Machine-learning estimates, not calculations

Calculations on P63/mmc Ta3AlC2(0001) on Fm-3m TaC(100) with ML-r²SCAN+rVV10 yield an interfacial work of separation of 3.9 J/m^2.
Calculations on NiSb<sub>2</sub> (010) [Pnnm] on top of Ti<sub>5</sub>Al<sub>2</sub>C<sub>3</sub> (0001) [R-3m] with ML-r²SCAN+rVV10 yield an interfacial work of separation of 3 J/m^2.
With ML-r²SCAN+rVV10, we obtain for Fe<sub>3</sub>Al (100) [Fm-3m] on top of BaS (100) [Fm-3m] (remark: this method failed a lab check: work of separation) an interfacial work of separation of 1 J/m^2.
With ML-r²SCAN+rVV10, we obtain for AlSb (110) [F-43m] on top of RbHoSe<sub>2</sub> (10-14) [R-3m] an interfacial work of separation of 0.5 J/m^2.
With ML-r²SCAN+rVV10, we obtain for CaCrO<sub>4</sub> (100) [I4<sub>1</sub>/amd] on top of KHoS<sub>2</sub> (10-14) [R-3m] an interfacial work of separation of 0.5 J/m^2.
With ML-r²SCAN+rVV10, we obtain for W (100) [Im-3m] on top of TeO<sub>3</sub> (01-12) [R-3c] (remark: this method failed a lab check: work of separation) an interfacial work of separation of 6.9 J/m^2.
Calculations on LaGa<sub>2</sub> (10-12) [P6/mmm] on top of Cu<sub>3</sub>TaTe<sub>4</sub> (110) [P-43m] with ML-r²SCAN+rVV10 (remark: this method failed a lab check: work of separation) yield an interfacial work of separation of 1.3 J/m^2.
With ML-r²SCAN+rVV10, we obtain for RuAl (100) [Pm-3m] on top of ScNiSb (110) [F-43m] (remark: this method failed a lab check: work of separation) an interfacial work of separation of 3.8 J/m^2.
With ML-r²SCAN+rVV10, we obtain for CaAg (001) [Cmcm] on top of TaSi<sub>2</sub> (10-10) [P6<sub>4</sub>22] an interfacial work of separation of 2.1 J/m^2.
With ML-r²SCAN+rVV10, we obtain for VB (111) [Cmcm] on top of ThTe (100) [Pm-3m] an interfacial work of separation of 3.7 J/m^2.
Calculations on Mg (0001)/tetragonal zirconia-type ZrO<sub>2</sub> (001) with ML-r²SCAN+rVV10 (remark: this method failed a lab check: a work of adhesion's change between two substrates) yield an interfacial work of separation of 1 J/m^2.
Calculations on YRh<sub>2</sub> (110) [Fd-3m] on top of PdAs<sub>2</sub> (110) [Pa-3] with ML-r²SCAN+rVV10 yield an interfacial work of separation of 3 J/m^2.
With ML-r²SCAN+rVV10, we obtain for InAs (111)A [F-43m] on top of Mg<sub>4</sub>Ta<sub>2</sub>O<sub>9</sub> (0001) [P-3c1] an interfacial work of separation of 0.7 J/m^2.
Calculations on Al(001) on NiSi2(110) (fluorite structure) with ML-r²SCAN+rVV10 (remark: this method has passed no lab check, and failed one on pairs that react) yield an interfacial work of separation of 2.1 J/m^2.
Calculations on LaGa<sub>2</sub> (0001) [P6/mmm] on top of ZnAs (100) [Pbca] with ML-r²SCAN+rVV10 (remark: this method failed a lab check: work of separation) yield an interfacial work of separation of 2.3 J/m^2.
Calculations on Pbcn V2C(010) on Fm-3m NiO(100) with ML-r²SCAN+rVV10 (remark: this method failed a lab check: work of separation) yield an interfacial work of separation of 1.7 J/m^2.
With ML-r²SCAN+rVV10, we obtain for TiN(001) on TaN-ended Ta2N(10−11) (ε-Fe2N structure) (remark: this method has passed no lab check, and failed one on pairs that react) an interfacial work of separation of 1.8 J/m^2.
With ML-r²SCAN+rVV10, we obtain for KF (100) [Fm-3m] on top of Pr<sub>2</sub>O<sub>2</sub>Te (101) [I4/mmm] an interfacial work of separation of 0.6 J/m^2.
With ML-r²SCAN+rVV10, we obtain for Pt (111) [Fm-3m] on top of TlBiS<sub>2</sub> (10-11) [R-3m] (remark: this method failed a lab check: work of separation) an interfacial work of separation of 1.5 J/m^2.
Calculations on InGaP<sub>2</sub> (112) [P-4m2] [zincblende (110)] on top of BaO<sub>2</sub> (001) [I4/mmm] with ML-r²SCAN+rVV10 yield an interfacial work of separation of 0.4 J/m^2.
Calculations on Cu<sub>3</sub>Au (111)/Sc<sub>2</sub>Si<sub>2</sub>O<sub>7</sub> (110) with ML-r²SCAN+rVV10 (remark: this method failed a lab check: a work of adhesion's change between two substrates) yield an interfacial work of separation of 0.8 J/m^2.
Calculations on RuAs<sub>2</sub> (101) [Pnnm] on top of KLaS<sub>2</sub> (10-14) [R-3m] with ML-r²SCAN+rVV10 yield an interfacial work of separation of 0.8 J/m^2.
Calculations on Ti<sub>3</sub>Al (20-21) [P6<sub>3</sub>/mmc] on top of TaB<sub>2</sub> (0001) [P6/mmm] with ML-r²SCAN+rVV10 yield an interfacial work of separation of 5.7 J/m^2.
Calculations on Cmcm NiB(010) on R-3m KErTe2(10-14) with ML-r²SCAN+rVV10 (remark: this method failed a lab check: work of separation) yield an interfacial work of separation of 0.9 J/m^2.
With ML-r²SCAN+rVV10, we obtain for Nb<sub>3</sub>Ge (100) [Pm-3n] on top of Ni<sub>2</sub>Si (001) [Pnma] an interfacial work of separation of 4.4 J/m^2.
With ML-r²SCAN+rVV10, we obtain for Ta (110)/IrSi (011) (remark: this method has passed no lab check, and failed one on pairs that react) an interfacial work of separation of 4.4 J/m^2.
Calculations on Fd-3m YPt2(110) on Pm-3m LaAlO3(110) with ML-r²SCAN+rVV10 (remark: this method failed a lab check: work of separation) yield an interfacial work of separation of 1.9 J/m^2.
With ML-r²SCAN+rVV10, we obtain for FeNi<sub>3</sub> (100) [Pm-3m] on top of BaTiF<sub>6</sub> (11-20) [R-3m] (remark: this method failed a lab check: work of separation) an interfacial work of separation of 0.7 J/m^2.
With ML-r²SCAN+rVV10, we obtain for LaBO<sub>3</sub> (100) [Pnma] on top of ZnO (10-10) [P6<sub>3</sub>mc] an interfacial work of separation of 1.1 J/m^2.
Calculations on LaZn<sub>5</sub> (10-10) [P6/mmm] on top of YGe<sub>3</sub> (001) [Cmcm] with ML-r²SCAN+rVV10 yield an interfacial work of separation of 2.3 J/m^2.
With ML-r²SCAN+rVV10, we obtain for Ru(0001) on TiB(101) (FeB structure) (remark: this method has passed no lab check, and failed one on pairs that react) an interfacial work of separation of 4.6 J/m^2.
With ML-r²SCAN+rVV10, we obtain for CuPd (110)/MgSiN<sub>2</sub> (100) (remark: this method failed its lab check) an interfacial work of separation of 2.1 J/m^2.